According to ML-r2SCAN with HSE06's shift, Si18.7Y9.9Nb5.5O65.9 glass (remark: a learned potential made the glass; this method failed a lab check) has an estimated Tauc-plot optical bandgap of 4.74 eV.

At the ML-r2SCAN with HSE06's shift level, AlTeSe glass (atomic ratio Al:Te:Se = 4:39:57) (remark: a learned potential made the glass; this method failed a lab check) shows an estimated Tauc-plot optical bandgap of 0.82 eV.